Machine-learning estimates, not calculations

When Imma MgB7(010) on P-4m2 AlInAs2(112) [zincblende (110)] is calculated with surrogate r2SCAN+rVV10, the work of separation W_sep is 2.5 J/m^2.

When orthorhombic NiSi(001) deposited on cubic Pt(111) is calculated with surrogate r2SCAN+rVV10, the work of separation W_sep is 4.2 J/m^2.